Approximate values from a learned model for known or invented materials (not calculations).

Calculations on a dilute Mg solute in Fe [Im-3m] with ML-r2SCAN yield a heat of solution with respect to the pure elemental solute of 1.21 eV.